Machine-learning estimates for real and hypothetical materials:

When Ni2AlSi [Pmc21] is calculated with ML-r2SCAN meta-GGA, the electrical resistivity at 300 K is 9.2 μΩ·cm.

We ran ML-DFT (PBEsol) on Ir2NbGa [Amm2] and found that its electrical resistivity at 300 K is 35.4 μΩ·cm.

We ran ML-PBEsol+SOC on SrCu2Sn2 [C2/m] and found that its electrical resistivity at 300 K is 18.2 μΩ·cm.

When Ce2V5Pt5Au6 [Imm2] is calculated with ML-r2SCAN meta-GGA, the electrical resistivity at 300 K is 117 μΩ·cm.

We ran ML-PBEsol+SOC on Zr9V3Ni2As2 [Amm2] and found that its electrical resistivity at 300 K is 235 μΩ·cm.

We ran ML-DFT (PBEsol) on Ca2IrPdN [P4/mmm] and found that its electrical resistivity at 300 K is 9.5 μΩ·cm.

When MoRhPd4 [P2/m] is calculated with ML-r2SCAN meta-GGA, the electrical resistivity at 300 K is 19.0 μΩ·cm.

When HfB [P63/mmc] is calculated with ML-r2SCAN meta-GGA, the electrical resistivity at 300 K is 16.9 μΩ·cm.

We ran ML-r2SCAN meta-GGA on Hf3TlCuGe3B5 [P-62m] and found that its electrical resistivity at 300 K is 20.8 μΩ·cm.

When YCo2B2 [I4/mmm] is calculated with ML-r2SCAN meta-GGA, the electrical resistivity at 300 K is 12.5 μΩ·cm.

We ran ML-r2SCAN meta-GGA on Cd3Hg3Ir2Pd2 [Amm2] and found that its electrical resistivity at 300 K is 22.0 μΩ·cm.

When Tl4CGe2 [Imma] is calculated with ML-r2SCAN meta-GGA, the electrical resistivity at 300 K is 70 μΩ·cm.